Surrogate-model predictions

ML-estimated r2SCAN run on HfSiO4 (space group I41/amd), migration of interstitial Mo, zircon-type, charge +1 finished: activation energy for migration = 0.9 eV
ML-estimated r2SCAN run on GaP (space group F-43m), sodium migration by the interstitial mechanism, zinc-blende, charge +1 finished: kinetic barrier to long-range diffusion = 1.03 eV
ML-estimated r2SCAN run on zinc(II) oxide (ZnO), interstitial vanadium diffusion, 1+ charge state finished: migration barrier = 1.03 eV
ML-estimated r2SCAN run on TiO2 (space group I41/amd), vacancy-mediated Y diffusion, anatase, on Ti's site, paired with a vacancy of Ti, charge -5 finished: energy barrier for diffusion (excluding formation) = 2.25 eV
estimated r2SCAN run on In2O3, interstitially diffusing Hf [+2], bixbyite finished: hopping barrier for long-range diffusion = 1.96 eV
ML-r2SCAN run on ZrO2 (space group P21/c), interstitial Si atom [-2], monoclinic finished: kinetic barrier to long-range diffusion = 1.98 eV
surrogate r2SCAN run on SnO2 (space group P42/mnm), interstitial C diffusion, rutile, charge -2 finished: migration barrier = 1.49 eV
estimated r2SCAN run on Pt, Ca on Pt moving with a neighbouring V_Pt, fcc finished: rate-limiting migration barrier = 1.68 eV
surrogate r2SCAN run on rock-salt MgO, interstitial Na atoms [+1] finished: migration barrier = 1.06 eV
ML-predicted HSE06 run on GaAs (space group F-43m), Ta migration by the interstitial mechanism, zinc-blende, charge +1 finished: kinetic barrier to long-range diffusion = 1.68 eV
ML-predicted HSE06 run on Al2O3 (space group C2/m), vacancy-assisted As on O sites (with V_O), q = +1, θ-phase finished: migration barrier = 2.7 eV
ML-HSE06 run on La2O3 (space group P-3m1), Mg interstitial [0], hexagonal finished: migration enthalpy = 0.97 eV
ML-predicted r2SCAN run on GaN (space group P63mc), interstitial Sn atom carrying total charge 0, wurtzite finished: migration energy = 1.48 eV
ML-HSE06 run on BN (space group P63/mmc), Cl hopping via vacancies, hexagonal, on N's site, paired with a vacancy of N, charge -1 finished: hopping barrier for long-range diffusion = 5.79 eV
ML-estimated HSE06 run on GeO2, mobile interstitial As with charge -1, rutile finished: rate-limiting migration barrier = 1.11 eV
ML-estimated r2SCAN run on germanium, Ti(i) with charge 0 finished: diffusion barrier = 1.2 eV
ML-r2SCAN run on ZnSe, interstitial Pt in the 0 charge state, zinc-blende finished: kinetic barrier to long-range diffusion = 0.71 eV
ML-predicted HSE06 run on Y3Al5O12, Cl in interstitial configuration carrying total charge +3, garnet finished: migration barrier = 1.7 eV
ML-predicted HSE06 run on Si, interstitially diffusing Fe in charge state +2, diamond-cubic finished: rate-limiting migration barrier = 0.78 eV
ML-estimated r2SCAN run on 4H-SiC, interstitial Sc atom in the +3 charge state finished: diffusion barrier = 2.46 eV
ML-r2SCAN run on TiSi2, S(Si) diffusing via V(Si), C54 finished: diffusion barrier = 0.97 eV
ML-estimated r2SCAN run on zinc-blende AlAs, interstitial O atoms in charge state 0 finished: migration barrier = 2.11 eV
ML-r2SCAN run on zinc-blende ZnTe, 0 state of diffusing Fe interstitials finished: diffusion barrier = 0.41 eV
ML-predicted HSE06 run on HfO2, Te_O–V_O pair [+1], polar orthorhombic finished: kinetic barrier to long-range diffusion = 2.95 eV